According to ML-r2SCAN+rVV10, the AuKO(118) surface (I4/mmm) has an ionization energy of 3.59 eV.

At the ML-DFT-r2SCAN level, the CaO6SbTa(10-12) surface (P-31c) shows an ionization energy of 7.12 eV.

At the ML-DFT-r2SCAN level, the BInO3(01-12) surface (P3121) shows an ionization energy of 7.05 eV.

At the ML-DFT-r2SCAN level, the CaGa2N2(10-14) surface (R-3m) shows an ionization energy of 3.16 eV.

At the ML-DFT-r2SCAN level, the (11-20) surface of Ba3SrZn2Mo2O12 (R3m) shows an ionization energy of 5.85 eV.

At the ML-r2SCAN+rVV10 level, the (110) surface of K2NaLiTe2 (Ibam) shows an ionization energy of 3.87 eV.

At the ML-DFT-r2SCAN level, the (001) surface of ScGa3N4 (Cm) shows an ionization energy of 5.38 eV.

According to ML-DFT-r2SCAN, the O6PbTi2(101) surface (Pnnm) has an ionization energy of 7.46 eV.

At the ML-DFT-r2SCAN level, the CaLi2O2(0001) surface (P-3m1) shows an ionization energy of 3.94 eV.

According to ML-DFT-r2SCAN, the BiLi7Se2(130) surface (Ibam) has an ionization energy of 3.60 eV.

According to ML-DFT-r2SCAN, the O2Sn(110) surface (Pbcn) has an ionization energy of 7.35 eV.

At the ML-DFT-r2SCAN level, the (010) surface of Nb3CoCu2O12 (Pbcm) shows an ionization energy of 7.32 eV.